Surrogate-model predictions for real and hypothetical materials:

When C₁₀H₁₀CuN₄O₆ (space group P2₁/c) (at a temperature of 300 K) is calculated with ML-r2SCAN+rVV10, the κ_L (isotopically pure) is 1.57 W/mK. When potassium magnesium oxide (K₂Mg₃O₄) (space group C2/c) (at a temperature of 300 K) is calculated with ML-r²SCAN, the κ_L (isotopically pure) is 4.0 W/mK. When orthorhombic dicalcium germanide (at a temperature of 300 K) is calculated with ML-r²SCAN, the κ_L (isotopically pure) is 1.82 W/mK. When Cs3K3Sb6As6N22 (space group I41/acd) (at 300 K) is calculated with ML-r²SCAN, the κ_L (isotopically pure) is 1.66 W/mK. We ran ML-r2SCAN+rVV10 on Li₂HgSiSe₄ (space group Pmn2₁) (at a temperature of 300 K) and found that its κ_L (isotopically pure) is 1.27 W/mK. When barium titanium oxide (Ba₃TiO₅) (space group Amm2) is calculated with ML-r²SCAN, the isotropic average of the lattice thermal conductivity tensor at room temperature without isotopic disorder (phonon Boltzmann equation, r2SCAN meta-GGA) is 1.87 W/mK. We ran ML-r2SCAN+rVV10 on potassium yttrium oxide (KYO₂) (space group R3̄m) (at a temperature of 300 K) and found that its κ_L (isotopically pure) is 10.1 W/mK. When cesium holmium telluride (CsHoTe₂) (space group R3̄m) (temperature: 300) is calculated with ML-r2SCAN+rVV10, the isotropic average of the lattice thermal conductivity tensor at room temperature without isotopic disorder (phonon Boltzmann equation, r2SCAN meta-GGA) is 2.26 W/mK. We ran ML-r2SCAN+U on rubidium chromium tin oxide (RbCrSnO₄) (space group Pm) (at a temperature of 300 K) and found that its κ_L (isotopically pure) is 9.3 W/mK. When K3La2YMg4ZnSe11 (space group P21/c) (at 300 K) is calculated with ML-r2SCAN+rVV10, the κ_L (isotopically pure) is 1.00 W/mK. We ran ML-r²SCAN on erbium molybdenum chloride (Er₇MoCl₁₂) (space group R3̄) and found that its isotropic average of the lattice thermal conductivity tensor at room temperature without isotopic disorder (phonon Boltzmann equation, r2SCAN meta-GGA) is 1.32 W/mK. When NiTe₇Se₈ (space group P2₁/m) is calculated with ML-r²SCAN, the isotropic average of the lattice thermal conductivity tensor at room temperature without isotopic disorder (phonon Boltzmann equation, r2SCAN meta-GGA) is 0.77 W/mK. When Li2LuGa2AgO6 (space group P-42m) (at 300 K) is calculated with ML-r2SCAN+U, the κ_L (isotopically pure) is 5.8 W/mK. When indium iridium oxide (In₆IrO₁₂) (space group R3̄) (at a temperature of 300 K) is calculated with ML-r²SCAN, the κ_L (isotopically pure) is 3.7 W/mK. We ran ML-r2SCAN+rVV10 on magnesium beryllium selenide (MgBe₃Se₄) (space group I4̄2m) (temperature: 300) and found that its isotropic average of the lattice thermal conductivity tensor at room temperature without isotopic disorder (phonon Boltzmann equation, r2SCAN meta-GGA) is 30.9 W/mK. When ordered K₀.₈Rb₁.₂Te₀.₆Se₀.₄ (space group P1̄) (at a temperature of 300 K) is calculated with ML-r2SCAN+rVV10, the κ_L (isotopically pure) is 0.59 W/mK.